ML estimates for possibly hypothetical materials:

With ML-r2SCAN, we obtain for the (12̄0) facet of Al₉Si₃AgGeN₁₂F₆ in P1̄ a surface energy per unit area of 1.51 J/m².
Calculations on amorphous Ge7Sn87Te6 with ML-r2SCAN (remark: a learned potential made the glass) yield a static relative permittivity of 27.0.
With ML-r2SCAN, we obtain for Ba₃Lu₆Co₃Bi₄O₂₁ in Cm a shear modulus of elasticity of 46.1 GPa.
Calculations on AlAs(110) contacted by ZrMo₂ with ML-r²SCAN with HSE06 band edges (remark: this method failed a lab check) yield an electron injection barrier of 0.62 eV.
With ML-r2SCAN, we obtain for the (32̄1̄2) facet of Ba₂BiNbO₆ in R3̄ a surface energy per unit area of 0.61 J/m².
Calculations on a v_{N} center in ordered In₀.₁₂₅Al₀.₈₇₅N in Cm (at the defect's most favorable μ limit) with ML-r²SCAN with HSE06 band edges (remark: further charges may be stable) yield an energy of defect formation with the Fermi level at the gap centre of 2.79 eV.
With ML-r²SCAN+rVV10, we obtain for GdY3S6 in Cm a predicted bandgap of 1.74 eV.
With ML-r2SCAN, we obtain for Ti₃I₂BrN₃ in P3₂21 a clamped-ion permittivity ε_∞ computed with the r2SCAN functional of 8.9.